Rough figures, taken from calculations and perturbed at random.

Note on the fluorine interstitial at the interface between AlN and the GaN(0001) substrate (2.85×10¹⁴ per cm²): energy of the interstitial configuration in the interior of the AlN layer, measured from the primary interface site with approximate HSE06 is -0.3 eV.
For the relative energy when substituting for Si in the bulk-like region of Si (main interface site = 0) for P in place of Ge or Si at the interface of Si0.5Ge0.5 on Si(001) (1.69×10¹⁴ per cm²) (remark: the alloy is an ordered stand-in), the approximate HSE06 value is about -0.04 eV.
For S replacing N at the interface between AlN and the GaN(0001) substrate (2.85×10¹⁴ per cm²), the site energy when replacing nitrogen in the second atomic layer of GaN, with the main interface site taken as zero expected from approximate HSE06 is 0.10 eV.
What does approximate r2SCAN give for the energy of the substitutional solute in the first atomic layer on the Ge side, relative to the primary interface site of an interfacial B_Ge or B_Si defect in the Ge/Si(111) heterostructure (1.95×10¹⁴ per cm²)? 0.0 eV.
For Mg in place of Ga or In at the interface of In0.5Ga0.5P on GaAs(001) (1.56×10¹⁴ per cm²), the site energy when replacing gallium in the second atomic layer of GaAs, with the main interface site taken as zero at the approximate r2SCAN level of theory is 0.10 eV.
We consider N_Ge or N_Si at the Ge/Si$_{0.25}$Ge$_{0.75}$(001) heterointerface (1.59×10¹⁴ per cm²) (remark: another sort of site lies lower; the alloy is an ordered stand-in), for which the approximate HSE06 energy of an interstitial at the interface relative to the main interface site is -1.0 eV.
